Estimated by a model fitted to DFT

With ML-predicted HSE06, we obtain for Sc on the Hf site next to Si substituting for Zr in HfZrO4 [Pc] (an ordered alloy) a E_B (neutral) of 0.62 eV.
With ML-HSE06, we obtain for the Li_Al-Y_Al complex in α-Al2O3 a E_B (neutral) of 0.74 eV.
Calculations on Zn at a Si site beside substitutional Al on the Si sublattice in silicon with ML-estimated HSE06 yield a binding energy (positive if they attract) (Al_Si(-1) + Zn_Si(+1) → Al_Si–Zn_Si(0)) of 1.16 eV.
Calculations on the nearest-neighbour configuration of Se at a site normally held by O and one Mg atom in place of a host Si atom in α-quartz SiO2 with ML-estimated HSE06 yield a binding energy at E_F = the valence band's top of 6.54 eV.
Calculations on substitutional Sc on the Si sublattice beside an In atom occupying a Si site in 4H-SiC [P63mc] with ML-estimated HSE06 yield a Fermi-level-dependent binding energy at the valence band's top of 0.17 eV.
Calculations on a magnesium atom occupying a hafnium site next to a Na_i interstitial in monoclinic HfO2 [P21/c] with ML-predicted HSE06 yield a binding energy (attraction positive) for Mg_Hf(0) + Na_i(+1) → Mg_Hf–Na_i(+1) of 0.57 eV.